crystal; symmetry; case; method; result
triclinic Ba3Sr3Si2Te4S2O4; P-1; (100) face; ML-RPBE; DFT-RPBE CO adsorption energy -0.19 eV
rhombohedral Sc2CBi; R-3m; (02-27) face; ML-DFT (r2SCAN); ΔE_H* (r2SCAN) -0.68 eV
YFeNi2Ge2; P-3m1; (11-22) surface; ML-RPBE; N adsorption energy (RPBE) -0.47 eV
orthorhombic TaPt2; Immm; (001) face; ML-BEEF-vdW, on RPBE's structures; O adsorption energy (BEEF-vdW) -0.77 eV